Surrogate-model predictions

crystal  theory  remark  work of separation [J/m²]
I-42d ZnSiAs2(100) on Fm-3m KF(100)  ML-estimated r2SCAN+rVV10  -  0.2
cubic GaN(100)/monoclinic LuNbO₄(110) interface  ML-estimated r2SCAN+rVV10  -  1.9
Pt(111) coating on V-terminated V₃Si(001) (A15 structure)  ML-estimated r2SCAN+rVV10  this method has passed no lab check, and failed one on pairs that react  5
cubic Ca(111)/rhombohedral LiCoO₂(101̄4) interface  ML-estimated r2SCAN+rVV10  this method failed a lab check: work of separation  2
orthorhombic Cu₃Sn(001)/bcc W(100) interface  ML-estimated r2SCAN+rVV10  -  3.7
P-6m2 LiPd(10-10) on Pnma Ca2SiO4(100)  ML-estimated r2SCAN+rVV10  this method failed a lab check: work of separation  1.3
Pt₃Sn(111) coating on Y-terminated YB₂(0001) (aluminium diboride structure)  ML-estimated r2SCAN+rVV10  this method has passed no lab check, and failed one on pairs that react  3.8
rhombohedral MgB₉N(0001)/monoclinic Nb₂O₅(100) interface  ML-estimated r2SCAN+rVV10  -  1.8
marcasite-type NiSb₂(010)/cubic LaRh₂(110) interface  ML-estimated r2SCAN+rVV10  -  2.6
trigonal Sc₂C(101̄0)/orthorhombic SrRuO₃(010) interface  ML-estimated r2SCAN+rVV10  -  4.8
cubic Yb(111)/cubic LaRh₂(100) interface  ML-estimated r2SCAN+rVV10  -  2.5
hexagonal WC(101̄0)/orthorhombic CsPbBr₃(010) interface  ML-estimated r2SCAN+rVV10  this method failed a lab check: work of separation  0.5
rhombohedral LiCoO₂(101̄4)/cubic LaAlO₃(110) interface  ML-estimated r2SCAN+rVV10  -  1.1
L12 ScRh₃(110)/cubic Si(110) interface  ML-estimated r2SCAN+rVV10  this method failed a lab check: work of separation  4.7
I41md NbP(103) on Pm-3m TiIr3(100)  ML-estimated r2SCAN+rVV10  -  4.5
AgMg(110) on AlF3(01−12) (rhombohedral trifluoride structure)  ML-estimated r2SCAN+rVV10  this method failed a lab check: a work of adhesion's change between two substrates  0.6